Estimates, from a fitted model

For each compound: ML-estimated forbidden gap [eV]; ML-estimated Debye temperature [K]; ML-estimated thermal expansion coefficient [10⁻⁶/K]; ML-estimated shear modulus [GPa]
Rb2HgSe10 is 1.8 151 25.9 9.6
RbCaF<sub>2.25</sub>Cl<sub>0.75</sub> (space group #221) is 9.2 325 23.0 23.9
Cu0.9Ag0.1InSiS4 is 2.5 281 8.7 22.9
CrFe(BiTe<sub>3</sub>)<sub>2</sub> is 0.04 149 15.1 16.6
Cs0.97Rb0.03 (space group Im-3m) is 3.5 40.7 61.4 0.75
Sn<sub>0.7</sub>Ge<sub>0.3</sub>Se<sub>2</sub>S<sub>6</sub> is 2.2 182 19.6 8.7
Cd<sub>0.94</sub>Mn<sub>0.06</sub>H<sub>8</sub>C<sub>2</sub>S<sub>2</sub>I<sub>2</sub>N<sub>4</sub> is 3.2 179 24.1 6.1
Cs<sub>3</sub>Sb<sub>1.88</sub>Bi<sub>0.12</sub>Br<sub>9</sub> (space group #164) is 2.5 127 34.7 7.3